Ag30CaCu2InPd4Sr4 (space group Pmm2)
functional: ML-r2SCAN
ħω_p: 4.7 eV

tetragonal IrMg<sub>2</sub>Y (space group #123)
functional: ML-r2SCAN
ħω_p: 4.5 eV

hexagonal CoTi<sub>2</sub>P<sub>3</sub> (space group #194)
functional: ML-r2SCAN, from the Fermi surface
⟨ω<sub>p</sub>⟩: 2.9 eV

monoclinic Ga<sub>3</sub>Au<sub>2</sub>MgLa<sub>2</sub> (space group #8)
functional: ML-r2SCAN
ħω_p: 3.1 eV

orthorhombic Ga<sub>5</sub>Ag<sub>3</sub>La<sub>2</sub> (space group #72)
functional: ML-r2SCAN
ħω_p: 3.9 eV

LiSmSi (space group P-62m)
functional: ML-r2SCAN
ħω_p: 0.7 eV

tetragonal Pt<sub>5</sub>Mg<sub>3</sub>Ge (space group #129)
functional: ML-r2SCAN
ħω_p: 4.9 eV

orthorhombic V<sub>9</sub>FePo<sub>2</sub>Ru<sub>6</sub> (space group #43)
functional: ML-r2SCAN
ħω_p: 2.1 eV

tetragonal LaBaY<sub>2</sub> (space group #99)
functional: ML-r2SCAN
ħω_p: 2.0 eV

monoclinic Be<sub>2</sub>V<sub>2</sub>Sb<sub>7</sub>Au<sub>12</sub> (space group #11)
functional: ML-r2SCAN+rVV10
ħω_p: 2.8 eV

triclinic Ga<sub>2</sub>Ba<sub>5</sub>Te (space group #1)
functional: ML-r2SCAN
ħω_p: 0.9 eV

orthorhombic RhCuCaSnSi<sub>2</sub> (space group #69)
functional: ML-r2SCAN
ħω_p: 4.2 eV